Q: What does ML-r2SCAN with spin–orbit coupling give for orthorhombic GaO3Y (Pnma)?
A: The magnitude of the conduction-band spin splitting is 0.0 meV.